Calculated results with some random noise added

With approximate HSE06, we obtain for a Nb–Ba defect pair (Nb$_{\mathrm{Hf}}$–Ba$_{\mathrm{Hf}}$) in monoclinic HfO$_2$ a binding energy for Fermi level in the middle of the gap (> 0 is attractive) of 0.64 eV. With approximate HSE06, we obtain for a H–C defect pair (H$_{\mathrm{i}}$–C$_{\mathrm{O}}$) in monoclinic Ga$_2$O$_3$ a binding energy for C$_{\mathrm{O}}^{0}$ + H$_{\mathrm{i}}^{+}$ -> (C$_{\mathrm{O}}$-H$_{\mathrm{i}}$)$^{+}$ (> 0 is attractive) of -0.22 eV. With approximate HSE06, we obtain for a N–Ga defect pair (N$_{\mathrm{i}}$–Ga$_{\mathrm{Al}}$) in 2H-AlN a binding energy for neutral pair from neutral constituents (> 0 is attractive) of -0.08 eV. With approximate HSE06, we obtain for a Cl–C defect pair (Cl$_{\mathrm{i}}$–C$_{\mathrm{Si}}$) in diamond cubic Si (remark: the host may rearrange around C_Si–Cl_i(0)) a binding energy for neutral pair from neutral constituents (> 0 is attractive) of 0.35 eV.